Values estimated by a neural network (not first-principles results)

[ML-r2SCAN+rVV10] Li4Ag5CuCd4Al10S24 [P-4]: formation enthalpy = -1.06 eV atom⁻¹
[ML-r2SCAN] Ti6Ir5Pd [C2/m]: formation enthalpy = -0.88 eV atom⁻¹